Estimates, from a fitted model

Columns: ML-estimated static dielectric constant; ML-estimated thermal conductivity κ [W/(cm K)]; ML-estimated volume per atom [Å³]; ML-estimated maximum zone-centre phonon frequency [wavenumbers]
cubic Ba0.82Ca0.18ZrO3 (Pm-3m) = 53, 0.0414, 14.51, 689
hexagonal CoInS3 (P63cm) = 14, 0.0280, 19.44, 372
In2SrSi3O10 = 9, 0.0287, 12.31, 1059
Sc2EuO4 = 19, 0.0354, 12.62, 631
Ba0.63K0.37O2 = 11, 0.0143, 16.61, 939
InSb0.75As0.25 = 16, 0.062, 32.5, 205
Sr5Nb2As2O15 = 14, 0.0138, 14.38, 929
Ho3Se2O6F5 = 10, 0.0187, 13.75, 828